Machine-learning estimates, not calculations

compound, space group, system, functional, result
ordered Hf0.5Zr0.5O2, #7, "phosphorus-on-hafnium substitution next to a tantalum-on-hafnium substitution (PHf–TaHf), compositionally ordered alloy", ML-predicted hybrid DFT (HSE06), binding energy (positive if they attract) (P_Hf(-1) + Ta_Hf(-1) → P_Hf–Ta_Hf(-2)) 0.5 eV
2H-MoS2, #194, titanium-on-molybdenum substitution next to a titanium-on-molybdenum substitution (TiMo–TiMo), ML-hybrid DFT (HSE06), binding energy (positive if they attract) (Ti_Mo(-1) + Ti_Mo(-1) → Ti_Mo–Ti_Mo(-2)) -0.04 eV
zinc-blende GaAs, F-43m, Cl on As's site next to Mg on Ga's site, surrogate hybrid DFT (HSE06), binding energy (positive if they attract) (Fermi level at the valence band's top) 1.21 eV
cubic Y2O3, -, selenium-on-oxygen substitution next to a sodium interstitial defect (Se_O–Na_i), estimated hybrid DFT (HSE06), binding energy (positive if they attract) (Se_O(+4) + Na_i(+1) → Se_O–Na_i(+5)) -0.78 eV
rutile SnO2, -, aluminum-on-tin substitution next to a sodium interstitial defect (Al_Sn–Na_i), surrogate hybrid DFT (HSE06), binding energy (positive if they attract) (Al_Sn(-1) + Na_i(+1) → Al_Sn–Na_i(0)) 0.72 eV
indium gallium zinc oxide, P2/m, "boron replacing zinc adjacent to tin replacing zinc, alloy with ordered site occupancy", ML-predicted hybrid DFT (HSE06), binding energy (positive if they attract) (B_Zn(+1) + Sn_Zn(+2) → B_Zn–Sn_Zn(+3)) -0.38 eV
h-BN, P63/mmc, Sc on B's site next to a vacancy of B, ML-estimated hybrid DFT (HSE06), binding energy (positive if they attract) (Sc_B(0) + v_B(-3) → Sc_B–v_B(-3)) 2.28 eV
4H-SiC, -, tellurium-on-carbon substitution next to the silicon self-interstitial (Te_C–Si_i), ML-hybrid DFT (HSE06), binding energy (positive if they attract) (between neutral defects) 1.6 eV
wurtzite ZnO, -, molybdenum-on-zinc substitution next to an iron interstitial defect (Mo_Zn–Fe_i), ML-estimated hybrid DFT (HSE06), binding energy (positive if they attract) (Fermi level at the valence band's top) -2.67 eV
C, Fd-3m, Mg on C's site next to interstitial Fe, ML-hybrid DFT (HSE06), binding energy (positive if they attract) (Mg_C(-2) + Fe_i(+1) → Mg_C–Fe_i(-1)) 3.8 eV
wurtzite AlN, -, selenium-on-nitrogen substitution next to an iron interstitial defect (Se_N–Fe_i), ML-estimated hybrid DFT (HSE06), binding energy (positive if they attract) (between neutral defects) 0.47 eV
β-Ga2O3, #12, zirconium-on-gallium substitution next to a nitrogen interstitial defect (Zr_Ga–N_i), estimated hybrid DFT (HSE06), binding energy (positive if they attract) (Fermi level at the host's own trapped hole's level) -0.98 eV
hafnon (HfSiO4), -, beryllium-on-hafnium substitution next to a fluorine interstitial defect (Be_Hf–F_i), ML-estimated hybrid DFT (HSE06), binding energy (positive if they attract) (Be_Hf(0) + F_i(+1) → Be_Hf–F_i(+1)) 2.19 eV
bixbyite In2O3, Ia-3, S on O's site next to S on O's site, ML-predicted hybrid DFT (HSE06), binding energy (positive if they attract) (S_O(+2) + S_O(+4) → S_O–S_O(+6)) -0.95 eV
baddeleyite (ZrO2), -, indium-on-zirconium substitution next to a nitrogen-on-oxygen substitution (InZr–NO), ML-estimated hybrid DFT (HSE06), binding energy (positive if they attract) (In_Zr(-1) + N_O(+5) → In_Zr–N_O(+4)) 1.61 eV
monoclinic HfO2, #14, aluminum-on-hafnium substitution next to a boron-on-hafnium substitution (AlHf–BHf), ML-predicted hybrid DFT (HSE06), binding energy (positive if they attract) (between neutral defects) 1.5 eV
zinc-blende ZnS, -, molybdenum-on-zinc substitution next to a sodium interstitial defect (Mo_Zn–Na_i), surrogate hybrid DFT (HSE06), binding energy (positive if they attract) (Mo_Zn(+2) + Na_i(+1) → Mo_Zn–Na_i(+3)) -0.84 eV
beta-Si3N4, -, magnesium-on-silicon substitution next to a lithium interstitial defect (Mg_Si–Li_i), ML-hybrid DFT (HSE06), binding energy (positive if they attract) (Mg_Si(-2) + Li_i(-1) → Mg_Si–Li_i(-3)) -0.41 eV
θ-Al2O3, #12, cobalt interstitial defect next to a hydrogen interstitial defect (Co_i–H_i), estimated hybrid DFT (HSE06), binding energy (positive if they attract) (Fermi level at mid-gap) -0.36 eV
2H-WS2, -, germanium-on-tungsten substitution next to an oxygen interstitial defect (Ge_W–O_i), surrogate hybrid DFT (HSE06), binding energy (positive if they attract) (Ge_W(-2) + O_i(0) → Ge_W–O_i(-2)) 0.14 eV
zinc-blende Si0.5Ge0.5, -, "beryllium-on-silicon substitution next to a gallium-on-silicon substitution (BeSi–GaSi), compositionally ordered alloy", ML-estimated hybrid DFT (HSE06), binding energy (positive if they attract) (Be_Si(-2) + Ga_Si(-1) → Be_Si–Ga_Si(-3)) -0.62 eV
romarchite (SnO), -, carbon-on-oxygen substitution next to a zirconium-on-tin substitution (CO–ZrSn), surrogate hybrid DFT (HSE06), binding energy (positive if they attract) (C_O(0) + Zr_Sn(0) → C_O–Zr_Sn(0)) 0.01 eV
B3 AlAs, -, nitrogen-on-arsenic substitution next to the aluminum self-interstitial (N_As–Al_i), ML-hybrid DFT (HSE06), binding energy (positive if they attract) (Fermi level at the valence band's top) 0.1 eV
diamond-cubic Ge, -, germanium vacancy next to a vanadium interstitial defect, surrogate hybrid DFT (HSE06), binding energy (positive if they attract) (v_Ge(-3) + vanadium_i(+1) → v_Ge–vanadium_i(-2)) 2.58 eV
2H-WSe2, #194, hydrogen interstitial defect next to a sodium interstitial defect (H_i–Na_i), ML-hybrid DFT (HSE06), binding energy (positive if they attract) (Fermi level at the valence band's top) -0.35 eV
zinc-blende InP, #216, gallium-on-indium substitution next to phosphorus on the indium site (GaIn–PIn), ML-estimated hybrid DFT (HSE06), binding energy (positive if they attract) (Ga_In(0) + P_In(+1) → Ga_In–P_In(+1)) 0.05 eV
ceria (CeO2), Fm-3m, Cl on O's site next to Sc on Ce's site, ML-predicted hybrid DFT (HSE06), binding energy (positive if they attract) (Cl_O(+1) + Sc_Ce(+2) → Cl_O–Sc_Ce(+3)) 0.86 eV
zinc-blende ZnSe, -, indium-on-zinc substitution next to a nitrogen interstitial defect (In_Zn–N_i), surrogate hybrid DFT (HSE06), binding energy (positive if they attract) (between neutral defects) 2.07 eV
c-Si, -, substitutional arsenic atom next to a copper interstitial defect (As_Si–Cu_i), estimated hybrid DFT (HSE06), binding energy (positive if they attract) (between neutral defects) 0.43 eV
wurtzite GaN, #186, arsenic-on-gallium substitution next to a zirconium-on-gallium substitution (AsGa–ZrGa), estimated hybrid DFT (HSE06), binding energy (positive if they attract) (Fermi level at the valence band's top) -0.79 eV
sinoite (Si2N2O), -, calcium-on-silicon substitution next to a rhenium-on-silicon substitution (CaSi–ReSi), ML-predicted hybrid DFT (HSE06), binding energy (positive if they attract) (Ca_Si(-2) + Re_Si(+1) → Ca_Si–Re_Si(-1)) 1.78 eV
periclase (MgO), -, cadmium-on-magnesium substitution next to a nitrogen-on-oxygen substitution (CdMg–NO), ML-estimated hybrid DFT (HSE06), binding energy (positive if they attract) (between neutral defects) 0.32 eV